Source of all values: a machine-learned model estimating the named method's output, not calculations or measurements. Some random noise has been added.

Next is an interface holding B at a dose of 1.1e15 cm^-2 between Pb(111) and La2SiO5(100) (X1 oxyorthosilicate structure) (remark: this method failed a lab check: a work of adhesion's change between two substrates), where ML-estimated r2SCAN+rVV10 puts the relaxed work of adhesion at about 1.0 J/m2.
Density functional theory with ML-estimated r2SCAN+rVV10 puts the relaxed interfacial work of separation for an interface holding a sheet density of 1.4e15 H atoms per cm² between Ag(111) and rhombohedral perovskite-type LaAlO3(10-14) (remark: this method failed a lab check: a work of adhesion's change between two substrates) at about 0.8 J/m².
In this work, the relaxed film-substrate work of separation for Sb(0001) on ζ-Fe2N-type W2C(111) with 1.1e15 atoms/cm² of Ti where the two meet (remark: this method has passed no lab check, and failed one on pairs that react) at the ML-estimated r2SCAN+rVV10 level is 3.2 J/m².
When an interface holding an amount of S equivalent to 3/4 ML between Ag(001) and ZrO2(101) (tetragonal zirconia structure) (remark: this method failed a lab check: a work of adhesion's change between two substrates) is treated with ML-estimated r2SCAN+rVV10, the relaxed separation work is about 0.5 J/m².
For an interstitial Ru atom paired with the S interstitial at nearest-neighbour distance in In2O3, we find the ML-estimated HSE06 binding energy (drop in energy from two distant neutral defects to one neutral pair) to be 2.0 eV.
Modelling the As_Si substitutional defect at the NbCr2/Si(001) interface (remark: an idealized interface) with ML-estimated r2SCAN, one finds that the bulk-to-interface transfer energy (dopant energy at the best interface site minus that in the semiconductor) is about -0.7 eV.
According to ML-estimated r2SCAN, the work of adhesion (energy per area to part the interface into relaxed surfaces, leaving the impurity where the energy is lower) for Pd(001)/YOF(0001) (rhombohedral oxyfluoride structure) with 3/4 ML of S between film and substrate (remark: not checked against measurements) equals 0.08 J/m².
